ML estimates for materials that may not exist (not calculations):

OsPt3Si4 [Pm, monoclinic] / ML-r2SCAN / bulk modulus: 210 GPa
Ir3Re on amorphous HfO2 / ML-r2SCAN (remark: a learned potential made the glass) / unrelaxed work of separation: 1.99 J/m²
CdV4O9 [P4/n] / ML-HSE06 / electronic permittivity: 3.96
RuTcV6 [I4/mmm, tetragonal] / ML-LDA / bulk modulus: 262 GPa
Ca3GeS4 [Pmm2, orthorhombic] / ML-r2SCAN+rVV10 / bulk modulus: 59 GPa
monolayer SnS on Cr(110) / ML-r2SCAN+rVV10 / unrelaxed work of separation: 4.24 J/m²
Pd15SbY4 (111) [P4/mmm, tetragonal] / ML-r2SCAN / work function: 4.04 eV
CaO (111) [Fm-3m, cubic] / ML-r2SCAN / adsorption energy of F by r2SCAN: -1.41 eV
Zn2In2Co [P4/mbm] / ML-r2SCAN / plasma frequency: 4.16 eV
Zr3Si on amorphous ZrO2 / ML-r2SCAN (remark: a learned potential made the glass) / unrelaxed work of separation: 3.77 J/m²
F6KRe [Pm, monoclinic], W-on-Re substitution (WRe) / ML-HSE06 (remark: further charges may be stable) / transition level above valence band (+1/0): 1.06 eV
AlB4Li [P6/mmm, hexagonal] / ML-r2SCAN / bulk modulus: 147 GPa
Ga9Ge2PdRhO20 [P222] / ML-r2SCAN / electronic permittivity by r2SCAN: 4.29
Na2YBiO4 [P1] / ML-r2SCAN / hole mass: 1.07 m_e
amorphous SiO2/HfO2 with an oxide layer of 75% Ra and 25% La / ML-r2SCAN (remark: a learned potential made the glass; this method failed a lab check; the HfO2 is largely crystalline) / threshold shift: -1.025 V
amorphous SiO2/HfO2 stack with an oxide layer whose cations are 75% calcium and 25% tantalum / ML-r2SCAN (remark: a learned potential made the glass; this method failed a lab check; the HfO2 is largely crystalline) / threshold shift: -0.703 V